Machine-learning estimates, not calculations

formula & theory & work of separation [J/m²] \\
\hline
Pmmn ruthenium diboride (110)/Pnma Ru2Si(001) & ML-r²SCAN+rVV10 & 4.61 \\
P63/mmc beryllium(0001)/P4/mmm manganese aluminum (001) & ML-r²SCAN+rVV10 & 3.73 \\